Surrogate-model predictions for real and hypothetical materials (not first-principles results)

When melt-quenched amorphous Hf–Al–La–O–N (33 at.% Hf, 2.2 at.% Al, 1.5 at.% La, 46.9 at.% O and 16.5 at.% N) is calculated with ML-r2SCAN with HSE06's shift (remark: a learned potential made the glass; this method failed a lab check), the estimated Tauc bandgap E_g is 3.79 eV.